A fitted model's guesses for known or invented materials.

Compound & Symmetry & System & Functional & Remark & Result \\
\hline
BiGeSe2Br & Pnma & - & ML-r2SCAN+rVV10 & - & K0 25 GPa \\
GaAs/SiGe (Ge fraction 0.8125) interface (substrate: GaAs(001)) & - & - & ML-HSE06 + SOC & this method failed a lab check & conduction-band edge of Si0.1875Ge0.8125 above that of GaAs 0.0 eV \\
NaMo3Se2N2(01-13) & #156 & - & ML-DFT-PBEsol & - & vacuum work function 3.9 eV \\
Ce(111) deposited on HfO2(100) (polar orthorhombic hafnia structure) & - & - & ML-r2SCAN+rVV10 & this method failed a lab check & work of separation 2.0 J/m^2 \\
NiTiPa2Mo2O12 & Cmmm & (010) surface & ML-r2SCAN+rVV10 & - & vacuum work function 4.8 eV \\
Rh(100)/ML ZrS2 contact & - & - & ML-r2SCAN+rVV10 & - & unrelaxed interfacial cleavage energy 2.3 J/m^2 \\
SrTiO3/YScO3 interface (substrate: CaZr0.25Hf0.75O3(001)) & - & - & an ML model of a dielectric-dependent hybrid + SOC & this method failed a lab check & valence-band edge of SrTiO3 above that of YScO3 0.3 eV \\
Nb5Fe3 & #140 & - & ML-DFT-r2SCAN & - & modulus of rigidity 59 GPa \\
Sr2Ta4H13 & #216 & - & ML-DFT-r2SCAN & - & ΔEf -0.4 eV/atom \\
K2SrCeO4 & P2/m & (210) surface, from the bulk band edges & ML-r2SCAN+U & - & ionisation energy 4.0 eV \\
IrLa3 & #139 & - & ML-DFT-r2SCAN & - & ρ(300 K) 121 μΩ-cm \\
Mg6Ga6CuP4Pd3 & #4 & - & ML-DFT-r2SCAN & - & free-carrier plasma frequency 3.1 eV \\
crystalline Pt3MoN4/a-Al2O3 gate stack & - & - & ML-DFT-r2SCAN & a learned potential made the glass & work of separation with slabs frozen at the interface geometry 1.5 J/m^2 \\
MgHfWO6 & #102 & - & ML-DFT-r2SCAN & - & modulus of rigidity 97 GPa \\
Cl2Pt3SnSi4 & #115 & - & ML-DFT-HSE06 & - & estimated bandgap energy 0.0 eV \\
YAg7Al5 & Imm2 & - & ML-DFT-r2SCAN & - & modulus of rigidity 44 GPa \\